Surrogate-model predictions

Task: estimate the estimated r2SCAN+rVV10 result for Fm-3m CaS(100) on Pnma LaAsTe(001).
Answer: work of separation 0.83 J/m²

Task: estimate the estimated r2SCAN+rVV10 result for C2/m TaAs2(10-1) on Pnma PdGe(101).
Answer: work of separation 2.17 J/m²

Task: estimate the estimated r2SCAN+rVV10 result for cubic LaB6(111) on hexagonal Hf2S(0001).
Answer: work of separation 3.25 J/m²

Task: estimate the estimated r2SCAN+rVV10 result for tetragonal TiH2(101) on cubic LaMg2(111).
Answer: work of separation 1.78 J/m²